Estimated by a model fitted to DFT

surrogate r2SCAN+rVV10 run on orthorhombic Ca3VN3(010) with a hexagonal Na3As(0001) overlayer finished: work of separation = 0.85 J/m²
surrogate r2SCAN+rVV10 run on Ru(0001) on V-ended V3Si(001) (A15 structure) (remark: this method has passed no lab check, and failed one on pairs that react) finished: work of separation = 5.11 J/m²